Predictions of a model fitted to DFT (not first-principles results).

ML-DFT (r2SCAN) run on monoclinic intermetallic Co4NiIr5 (P2/c) finished: shear modulus = 140 GPa
ML-r2SCAN+rVV10 run on Se65Bi21Sb14 glass (remark: a learned potential made the glass) finished: density ρ = 5.67 g/cm^3
ML-r2SCAN, quasi-harmonic to first order run on orthorhombic intermetallic BaNb2Ga (Pmma) finished: r2SCAN-calculated average linear thermal expansivity at T = 300 K = 13.0 10⁻⁶/K
ML-DFT (r2SCAN) run on hexagonal Zr4GaPN2 (P-6m2) finished: Drude plasma energy ħΩ_p = 3.26 eV